# Surrogate-model predictions for known or invented materials

P2S in Pnma, orthorhombic by ML-DFT-r2SCAN => formation energy -0.02 eV/atom
Ir8Mg7CaO24 in I4_1, tetragonal by ML-DFT-r2SCAN => formation energy -1.69 eV/atom